Co₃In₃Sb [R3̄m, rhombohedral]
functional: ML-r²SCAN
remark: probably metallic, and in good metals electrons carry most of the heat
minimum lattice thermal conductivity: 0.79 W/(m K)

interface between Na (110) and Al₂O₃ (0001) (corundum type)
functional: ML-r²SCAN+rVV10
remark: this method failed a lab check
work of adhesion (at most twice the metal's surface energy): 0.5 J/m²

Y3AsSe6 [Cmc21]
functional: ML-r²SCAN+rVV10 and r²SCAN
size of hydrostatic d: 2.8 pC/N

Cu₃InSc₂ [P6₃/mmc, hexagonal]
functional: ML-r²SCAN
highest plasma frequency: 3.9 eV

Cmcm ZrGe₂ (010)/P2₁/m Zn₃Mo₂O₉ (001) stack
functional: ML-r²SCAN+rVV10
shortest distance across: 2.1 Å

CdO₅Si₂ [P2₁/c, monoclinic]
functional: ML-r²SCANh
estimated least direct gap: 5.1 eV

CaY4TlCrO12 [R3]
functional: ML-r²SCAN
log moment slope with log volume: 0.8

InNi₆Ta [P4/mmm, tetragonal]
functional: ML-r²SCAN
elastic constant (C66): 127 GPa

Al₆CaPt [P4₂/mnm, tetragonal]
functional: ML-r²SCAN
elastic constant (C33): 146 GPa

CuRhZr [Ama2, orthorhombic]
functional: ML-r²SCAN
resistivity times mean free path: 16 ×10⁻¹⁶ Ω m²

V2Pd2N [R-3m]
functional: ML-r²SCAN
reflectance (550 nm): 63 %

BeAgSn2I2Br5 [P213]
functional: ML-r²SCAN+rVV10
vibrational free energy (200 K): -23 meV/atom

V3Co5 [Cmmm]
functional: ML-r²SCAN
unscreened plasma energy of free electrons: 2.9 eV

C₉H₁₄AgSn₃O₅ [P1̄, triclinic]
functional: ML-r²SCAN + SOC
conduction spin splitting: 0 meV

GaSb₀.₁₂₅As₀.₈₇₅/MgSe heterojunction, (001) orientation, at the in-plane lattice constant of InP
functional: ML-HSE06 + SOC
estimated first layer's gap: 0.6 eV

Rb3Sr3AlSb4 [P63mc]
functional: ML-r²SCAN+rVV10
electron mass (in the ab plane): 0.5 m_e